A fitted model's guesses for possibly hypothetical materials (not calculations).

When LiInSnP2Se [Pca21] is calculated with ML-r²SCAN, the rigidity modulus is 21.7 GPa. We ran ML-r²SCAN on orthorhombic Zr12Si4SnPt [Cmcm, no. 63] and found that its rigidity modulus is 69 GPa.